All values below are estimates from a machine-learned model of what the named method would give, not calculations or measurements. Some random noise has been added.

This section concerns an interstitial Hf atom bound to a single BeV defect in diamond cubic Si (Fd-3m), whose interstitial detachment energy (cost of moving the added interstitial far from the cluster, all species neutral) in ML-HSE06 is 4.0 eV.
We report the ML-r2SCAN interface segregation energy (lowest-energy interface site minus semiconductor bulk site) for an interface between TiOs (relaxed from COD 1537945) and Si(111) containing S substituting for Si (remark: an idealized interface) as about -1.38 eV.
For reference, the ML-r2SCAN segregation energy (negative when the best interface site is more stable than a site inside the semiconductor) for As on the Si sublattice in the interfacial region of amorphous Dy$_{0.6}$Hf$_{0.4}$O$_{1.7}$/SiGe$_3$(001) (remark: an idealized interface; a learned potential made the glass) is -1.1 eV.
Within the ML-r2SCAN approximation, the relaxed work of adhesion for the Al$_3$Sc(111)/α-cristobalite-type SiO$_2$(001) junction incorporating N at 2/3 monolayer coverage (remark: not checked against measurements) takes the value 2.71 J m⁻².
What does ML-HSE06 give for the pairing energy (energy released on pairing) for neutral defects of a silicon-site vacancy complexed with lithium in an interstitial position in zinc blende Si₀.₅Ge₀.₅ (modeled as an ordered alloy)? about 1.8 eV.
In ML-HSE06, the capture energy (drop in energy on adding one neutral interstitial to the neutral cluster) associated with the defect in elemental silicon made by adding Cr at an interstitial site to the Sn3V complex is 2.2 eV.
The predicted segregation energy (dopant energy at the best interface site minus that inside the semiconductor) for an interstitial Mo atom at the buried interface of Pt-covered Si(001) (remark: an idealized interface), using ML-r2SCAN, is -1.9 eV.
Turning to an Au_Ca-S_i pair in cubic CaF2, the ML-HSE06 association energy for neutral pair from neutral constituents (isolated defects minus complex) amounts to 2.8 eV.
For a system consisting of Ni$_2$Si(210) coated with Fe(110), with 1.3e15 atoms/cm² of S at the boundary (remark: not checked against measurements), the ML-r2SCAN relaxed separation energy per unit area is 0.6 J m⁻².
If ML-r2SCAN is used for an extra Pd atom between lattice sites at the junction of Ta$_3$Au and Si(110) (remark: an idealized interface), the resulting minimum segregation energy (interface minus semiconductor interior, at the most favourable site) is -2.7 eV.
When Ca on La's site next to Sb on La's site in rhombohedral LaAlO3 (R-3c) is treated with ML-HSE06, the pair binding energy for neutral pair from neutral constituents (energy cost of separating the pair) is about 4.2 eV.
For a system consisting of ZnO(10$\bar{1}$0) covered first with Cl impurities at 5.0e14 cm⁻² and then with Ir(111) (remark: this method failed a lab check: a work of adhesion's change between two substrates), the ML-r2SCAN+rVV10 interfacial work of separation is 0.3 J m⁻².
ML-r2SCAN+rVV10 puts the relaxed work of separation (cost per unit area of detaching the film, with the impurity on the more favourable face) for Pt(111) on ZnO(10$\bar{1}$0) with F at an areal density of 7.0 nm^-2 between them (remark: this method failed a lab check: a work of adhesion's change between two substrates) at 1.2 J m⁻².
Applied to Mn on Sn's site next to Sb on O's site in rutile SnO2 (P42/mnm), ML-HSE06 gives the binding energy (positive if they attract) (between neutral defects) as about 2.0 eV.
